Within ML-r2SCAN, tetragonal ScAl3GaN5 [I-4m2] (at 300 K) is found to have a monoisotopic lattice thermal conductivity of 83 W/m-K. hexagonal PrZn3P3 [P63/mmc] was studied in ML-r2SCAN, where its isotopically pure average lattice thermal conductivity at 300 K (r2SCAN, BTE) equals 4.0 W/m-K. Within ML-r2SCAN+U, struvite-type NH4CoPO4·6H2O (at 300 K) is found to have a monoisotopic lattice thermal conductivity of 1.80 W/m-K. triclinic Sr4Mg2TaIn3Sb2O18 [P-1] (at 300 K) was studied in ML-r2SCAN, where its monoisotopic lattice thermal conductivity equals 3.14 W/m-K. cubic Al7In24SbAs16P16 [P-43m] (at 300 K) was studied in ML-r2SCAN, where its monoisotopic lattice thermal conductivity equals 12.2 W/m-K. Within ML-r2SCAN+U, trigonal V8Sn3PbO20 [P-3m1] (at 300 K) is found to have a monoisotopic lattice thermal conductivity of 2.97 W/m-K. Within ML-r2SCAN+rVV10, monoclinic K2Cu2ZrS4 [C2/m] (temperature: 300) is found to have an isotopically pure average lattice thermal conductivity at 300 K (r2SCAN, BTE) of 2.03 W/m-K. Within ML-r2SCAN+rVV10, monoclinic Be2GeSiAs4 [P21] is found to have an isotopically pure average lattice thermal conductivity at 300 K (r2SCAN, BTE) of 55 W/m-K. monoclinic NdYSc2O6 [C2/m] (at 300 K) was studied in ML-r2SCAN, where its monoisotopic lattice thermal conductivity equals 3.8 W/m-K. Within ML-r2SCAN+rVV10, orthorhombic Dy3ZnGaH3AuS6 [Ima2] (temperature: 300) is found to have an isotopically pure average lattice thermal conductivity at 300 K (r2SCAN, BTE) of 1.07 W/m-K. Within ML-r2SCAN, orthorhombic strontium fluoride (at 300 K) is found to have a monoisotopic lattice thermal conductivity of 2.60 W/m-K. Within ML-r2SCAN+rVV10, Zn8Te7S [P-42m] (temperature: 300) is found to have an isotopically pure average lattice thermal conductivity at 300 K (r2SCAN, BTE) of 10.6 W/m-K. monoclinic CsRbNd2Te2Se2 [P2] was studied in ML-r2SCAN, where its isotopically pure average lattice thermal conductivity at 300 K (r2SCAN, BTE) equals 1.31 W/m-K. monoclinic Mn2VS3 [P2] (at 300 K) was studied in ML-r2SCAN+rVV10, where its monoisotopic lattice thermal conductivity equals 5.6 W/m-K. Within ML-r2SCAN, orthorhombic indium tantalate [Pnc2] (at 300 K) is found to have a monoisotopic lattice thermal conductivity of 11.0 W/m-K. MgGeN2 [P21/c] (at 300 K) was studied in ML-r2SCAN, where its monoisotopic lattice thermal conductivity equals 44 W/m-K.